These calculated values have been blurred a little, so none is exact

approximate HSE06 hybrid DFT gives C on Al's site next to N on O's site in α-Al2O3 (space group R-3c) (remark: C_Al–N_O(-4) has rearranged away from the named sites; C_Al–N_O(-4) may not be converged; the host may rearrange around C_Al–N_O(-4); the host may rearrange around C_Al(-3)) a binding energy (positive if they attract) (C_Al(-3) + N_O(-1) → C_Al–N_O(-4)) of -0.36 eV.